A Cs-for-S substitution (Cs_{S}) in BeHgS2 [Pna2_1] (in the growth limit that most favours this defect) was studied in ML-r²SCAN with HSE06 band edges (remark: further charges may be stable), where its formation energy ΔEf with the Fermi level at the center of the bandgap equals 3.3 eV.

Within an ML model of a dielectric-dependent hybrid + spin-orbit coupling, the β-Al0.25In0.5Ga1.25O3–β-Al0.25Ga1.75O3 heterointerface, coherently strained to (001)-oriented β-Ga2O3 (remark: this method failed a lab check) is found to have a band offset VBM(β-Al0.25In0.5Ga1.25O3) − VBM(β-Al0.25Ga1.75O3) of 0.2 eV.

Within ML-r²SCAN+rVV10, magnesium indium telluride [C2] (calculated at 300 K) is found to have a monoisotopic lattice thermal conductivity of 3.0 W m-1 K-1.

trigonal discandium carbide (01-11)/trigonal aluminum phosphate (10-10) was studied in ML-r²SCAN+rVV10 (remark: this method failed a lab check), where its work per unit area to separate the interface into two free surfaces equals 1.4 J/m2.

Within ML-DFT-PBEsol, Ag4Al6Sr [P-6m2] is found to have a resistivity ρ at 300 K of 16 μΩ-cm.

An O interstitial (O_{i}) in Gd5O12Sc3 [R-3] was studied in ML-DFT-HSE06 (remark: further charges may be stable), where its (0/-1) thermodynamic transition level above the valence band edge equals 1.8 eV.

Within ML-DFT-r2SCAN, the (001) surface of BaMg2O3 [Immm] is found to have an E_surf of 1.0 J/m2.

Within ML-DFT-r2SCAN, GaMg2NZn [P2_1/m] is found to have a formation energy of -0.4 eV/atom.

A Hf-on-S antisite defect (Hf_{S}) in HfMgS3 [R-3] was studied in ML-r²SCAN with HSE06 band edges (remark: further charges may be stable), where its (0/-1) thermodynamic transition level above the valence band edge equals 2.7 eV.

Al4BaO8Sr [Imm2] was studied in ML-DFT-r2SCAN (remark: without LO-TO splitting), where its maximum zone-center phonon frequency (no LO-TO splitting) equals 907 cm-1.

Within ML-DFT-HSE06, a Sn-on-Mg antisite defect (Sn_{Mg}) in MgP2Sn [Pna2_1] (remark: further charges may be stable) is found to have a (+1/0) thermodynamic transition level above the valence band edge of 1.5 eV.

CsCl-type NdCd(110)/cubic gallium phosphide (110) was studied in ML-r²SCAN+rVV10 (remark: this method failed a lab check), where its work per unit area to separate the interface into two free surfaces equals 2.0 J/m2.

amorphous Si65Y23Zr12 oxide was studied in ML-r²SCAN+rVV10 (remark: a learned potential made the glass), where its density equals 3.4 g/cm^3.

A Sn-for-Bi substitution (Sn_{Bi}) in BiS3Sc [P2_1/m] (in the growth limit that most favours this defect) was studied in ML-r²SCAN+rVV10 with HSE06 band edges (remark: further charges may be stable), where its formation energy ΔEf with the Fermi level at the center of the bandgap equals 0.4 eV.

Within ML-DFT-r2SCAN, Au2In2V15Zr [Pmmm] is found to have a predicted Eg of 0.0 eV.

The (110) surface of Ti2V2Al [I4/mmm] was studied in ML-DFT-r2SCAN, where its E_vac − EF equals 4.4 eV.

Within an ML model of a dielectric-dependent hybrid + spin-orbit coupling, the silver niobate–lead hafnate heterointerface, coherently strained to (001)-oriented PbZr0.25Sn0.75O3 (remark: this method failed a lab check) is found to have a band offset CBM(PbHfO3) − CBM(AgNbO3) of 1.3 eV.

the La0.5Bi0.5Al0.75Sc0.25O3–calcium stannate heterointerface, coherently strained to (001)-oriented BiAl0.25Sc0.75O3 was studied in an ML model of a dielectric-dependent hybrid + spin-orbit coupling (remark: this method failed a lab check), where its band offset CBM(CaSnO3) − CBM(La0.5Bi0.5Al0.75Sc0.25O3) equals -0.3 eV.

Within ML-r²SCAN with HSE06 band edges, a N-on-H antisite defect (N_{H}) in C18H20N2 [P2_1/c] (remark: further charges may be stable) is found to have a (0/-1) thermodynamic transition level above the valence band edge of 3.8 eV.

BiCs2O6Pu [P1] was studied in ML-r²SCAN+U, where its G equals 21 GPa.

The (0001) surface of GaSnTe [R-3m] was studied in an ML model of the study of adsorption in HSE06+D4 (starting from r²SCAN's structures), where its ΔE_ads(OH) at the HSE06-D4 level equals 1.5 eV.

Within ML-DFT-r2SCAN, amorphous Si57Ti43 oxynitride with 13% N (remark: a learned potential made the glass) is found to have a predicted gap with tail states of 2.4 eV.

Br4CsOSb [P4/nbm] was studied in ML-r²SCAN+rVV10, where its G equals 8 GPa.

titanium hydride/β-Ga2O3(001) was studied in ML-DFT-r2SCAN, where its areal energy density of the interface equals -1.2 J/m2.